Estimated by a model fitted to DFT

* alpha-quartz SiO2 (P3_221, trigonal), complex of Cr in an interstitial position and C in an interstitial position (Cr_i–C_i): surrogate HSE06 binding energy of the complex ((C_i–Cr_i)^{+4} formed from C_i^{+2} + Cr_i^{+2}, positive means attraction) -2.85 eV
* diamond cubic Si, complex of vanadium in an interstitial position and a substitutional Al dopant: surrogate HSE06 binding energy of the complex (neutral defects, positive means attraction) 1.69 eV
* beta-Ga2O3 (C2/m), Li on Ga's site next to interstitial K: ML-estimated HSE06 binding energy of the complex ((Li_Ga–K_i)^{+2} formed from Li_Ga^{+1} + K_i^{+1}, positive means attraction) 0.46 eV
* HfO2 (Pca21), C on O's site next to Nb on Hf's site: estimated HSE06 binding energy of the complex ((C_O–Nb_Hf)^{-2} formed from C_O^{-2} + Nb_Hf^{0}, positive means attraction) 0.63 eV
* magnesium oxide (MgO) (Fm-3m, cubic), complex of Mg-site K and O-site C (K_Mg–C_O): ML-predicted HSE06 binding energy of the complex ((C_O–K_Mg)^{-1} formed from C_O^{0} + K_Mg^{-1}, positive means attraction) 0.63 eV
* alpha-Al2O3 (R-3c), Ga on Al's site next to N on O's site: ML-estimated HSE06 binding energy of the complex ((Ga_Al–N_O)^{+4} formed from Ga_Al^{0} + N_O^{+4}, positive means attraction) 0.16 eV
* 4H-SiC, complex of Na in an interstitial position and Si-site P (Na_i–P_Si): estimated HSE06 binding energy of the complex (Fermi energy at the valence band edge, positive means attraction) -0.51 eV
* 2H-WSe2, complex of Se-site N and Se-site F (N_Se–F_Se): ML-predicted HSE06 binding energy of the complex (neutral defects, positive means attraction) 1.29 eV
* monoclinic ZrO2 (P2_1/c, monoclinic), complex of O-site Se and Zr-site Al (Se_O–Al_Zr): surrogate HSE06 binding energy of the complex ((Al_Zr–Se_O)^{-1} formed from Al_Zr^{-1} + Se_O^{0}, positive means attraction) 1.18 eV
* diamond-cubic Ge (Fd-3m), interstitial Cl next to interstitial Li: ML-predicted HSE06 binding energy of the complex (Fermi energy at mid-gap, positive means attraction) 0.03 eV
* diamond (C), complex of vanadium in an interstitial position and a substitutional Pd dopant: estimated HSE06 binding energy of the complex (neutral defects, positive means attraction) 5.23 eV
* CaF2 (Fm-3m), As on F's site next to O on F's site: surrogate HSE06 binding energy of the complex ((As_F–O_F)^{-3} formed from As_F^{-2} + O_F^{-1}, positive means attraction) -0.46 eV
* wurtzite ZnO (P63mc), B on Zn's site next to P on O's site: estimated HSE06 binding energy of the complex ((B_Zn–P_O)^{0} formed from B_Zn^{+1} + P_O^{-1}, positive means attraction) 1.43 eV
* argutite (GeO2), complex of Co in an interstitial position and Ge-site Cu (Co_i–Cu_Ge): surrogate HSE06 binding energy of the complex ((Cu_Ge–Co_i)^{-1} formed from Cu_Ge^{-3} + Co_i^{+2}, positive means attraction) 3.39 eV
* HfSiO4 (I41/amd), Nb on Si's site next to P on Si's site: estimated HSE06 binding energy of the complex ((Nb_Si–P_Si)^{-2} formed from Nb_Si^{-1} + P_Si^{-1}, positive means attraction) 0.54 eV
* wurtzite GaN (P63mc), Sn on Ga's site next to interstitial N: ML-HSE06 binding energy of the complex (Fermi energy at the valence band edge, positive means attraction) -1.33 eV